Estimates for ideal, clean interfaces

Formula	Method	Work per unit area to separate the interface into two free surfaces [J/m2]
P42/mnm SnO2(101) on Cmce LaOS(110)	ML-estimated r²SCAN+rVV10	1.2